Q: What does ML-r2SCAN+rVV10 give for Zr(0001) deposited on N-terminated ε-TaN-type TaN(11−21) (remark: this method failed a lab check)?
A: The ideal work of separation (W_sep) is 4.4 J/m².